Q: What does ML-r²SCAN give for SrSmGaS2O2 (Pca21)?
A: The Pugh's ratio B/G is 1.86.

Task: estimate the ML-r²SCAN result for Tl2SrCu(NO2)6 (Fmmm).
Answer: Pugh's ratio B/G 2.63

Task: estimate the ML-r²SCAN result for Ti3GaCu3Ir2Ru3 (Pmmm).
Answer: Pugh's ratio B/G 2.45

Task: estimate the ML-r²SCAN result for Zr3Hf8Ga (R3m).
Answer: Pugh's ratio B/G 2.17

Q: What does ML-r²SCAN give for BaMg8P4 (I4/m)?
A: The Pugh's ratio B/G is 1.94.

Task: estimate the ML-r2SCAN+rVV10 result for TlIn5S8 (C2/m).
Answer: Pugh's ratio B/G 2.38

Task: estimate the ML-r²SCAN result for TiAgAu4 (P4/mmm).
Answer: Pugh's ratio B/G 4.68

Task: estimate the ML-r²SCAN result for Ti3Ta2N4 (C2/m).
Answer: Pugh's ratio B/G 1.78

Task: estimate the ML-r²SCAN result for RaAl2O4 (Ama2).
Answer: Pugh's ratio B/G 2.10

Task: estimate the ML-r²SCAN result for Y2MnCu3 (P6_3/mmc).
Answer: Pugh's ratio B/G 2.46

Task: estimate the ML-r²SCAN result for K3CeF7 (Cm).
Answer: Pugh's ratio B/G 2.23

Task: estimate the ML-r²SCAN result for Sc8CSe4Te3 (R-3m).
Answer: Pugh's ratio B/G 1.54

Q: What does ML-r²SCAN give for SrCa2Zn2Pt7 (R-3m)?
A: The Pugh's ratio B/G is 2.41.

Task: estimate the ML-r²SCAN result for Ta4Ag3Sn (R-3m).
Answer: Pugh's ratio B/G 3.97

Q: What does ML-r²SCAN give for CaNi2PdB (P4/mmm)?
A: The Pugh's ratio B/G is 3.19.

Q: What does ML-r²SCAN give for La2NiC2 (C2/c)?
A: The Pugh's ratio B/G is 3.19.

Q: What does ML-r²SCAN give for Ti2Cr12Si16C (P2/c)?
A: The Pugh's ratio B/G is 1.28.

Task: estimate the ML-r²SCAN result for HoCu2Ga2 (P4/nmm).
Answer: Pugh's ratio B/G 2.64

Q: What does ML-r2SCAN+rVV10 give for Cs2PtF4 (Pm)?
A: The Pugh's ratio B/G is 3.00.

Task: estimate the ML-r²SCAN result for Be3V2Zn3In2Rh2 (Pnma).
Answer: Pugh's ratio B/G 1.82

Task: estimate the ML-r2SCAN+rVV10 result for Mg2In3Bi4 (C2/m).
Answer: Pugh's ratio B/G 3.76

Task: estimate the ML-r²SCAN result for Sr4Mn3Co2Ge8Mo3 (P3m1).
Answer: Pugh's ratio B/G 1.51

Task: estimate the ML-r²SCAN result for La8RuRh3 (C222).
Answer: Pugh's ratio B/G 2.68

Q: What does ML-r²SCAN give for La6Cu4Si9As3Pd8 (Cmmm)?
A: The Pugh's ratio B/G is 2.16.